compound  space group  method  average linear thermal expansion coefficient at room temperature [×10⁻⁶ K⁻¹]
V$_3$BP$_2$  I4$_1$/amd  ML-r2SCAN meta-GGA  7.3